Machine-learning estimates for real and hypothetical materials.

| compound | symmetry | system | method | E_m [eV] |
|---|---|---|---|---|
| copper tungsten oxide CuWO4 | P-1 | migration of the Cu vacancy, ion charge: 2, path: the easiest | ML-r2SCAN on a learned potential's paths | 1.4 |
| aluminum niobium oxide AlNbO4 | C2/m | migration of the Al vacancy, ion charge: 3, path: the easiest | ML-HSE06 on a learned potential's paths | 1.8 |
| actinium thallium bismuth oxide Ac3Tl4BiO12 | Pca21 | migration of the Bi vacancy, ion charge: 3, path: the easiest | ML-r2SCAN on a learned potential's paths | 2.5 |
| barium titanium phosphide BaTiP2 | I-42d | Ba_i migration, ion charge: 2, path: the easiest | ML-r2SCAN on a learned potential's paths | 0.5 |
| lanthanum scandium oxide LaSc3O6 | Cmc21 | migration of the O vacancy, ion charge: -2, path: the easiest | ML-r2SCAN on a learned potential's paths | 0.6 |
| Sc3Rh2Zn | P4/mmm | Zn migration by the interstitial mechanism, path: the easiest | ML-r2SCAN on a learned potential's paths | 0.4 |
| lutetium aluminum carbide Lu5Al3C4 | P4/mbm | migration of the C vacancy, path: the easiest | ML-r2SCAN on a learned potential's paths | 3.2 |
| intermetallic Ta7Mo | Im-3m | migration of the Ta vacancy, path: the easiest | ML-r2SCAN on a learned potential's paths | 1.0 |
| Ag2HgGeS4 | Pmn21 | Ag_i migration, ion charge: 1, path: the easiest | ML-HSE06 on a learned potential's paths | 0.2 |
| intermetallic ScAc2Pd5 | I4/mmm | migration of the Pd vacancy, path: the easiest | ML-r2SCAN on a learned potential's paths | 0.9 |
| silver nickel bismuth fluoride Ag2NiBiF7 | Imm2 | migration of the Ag vacancy, ion charge: 1, path: the easiest | ML-HSE06 on a learned potential's paths | 0.2 |
| intermetallic Au3Hf | Pm-3m | Au_i migration, ion charge: 1, path: the easiest | ML-r2SCAN on a learned potential's paths | 0.1 |
| InSbS3 | Pnma | In_i migration, ion charge: 3, path: the easiest | ML-HSE06 on a learned potential's paths | 0.6 |
| As2O5 | I41/acd | O migration by the vacancy mechanism, charge: -2, path: the easiest | ML-HSE06 on a learned potential's paths | 0.9 |
| zirconium titanium oxide ZrTi3O8 | Pca21 | migration of the O vacancy, ion charge: -2, path: the easiest | ML-HSE06 on a learned potential's paths | 0.7 |
| zinc zirconium oxide Zn2ZrO4 | P4122 | Zn_i migration, ion charge: 2, path: the easiest | ML-r2SCAN on a learned potential's paths | 0.3 |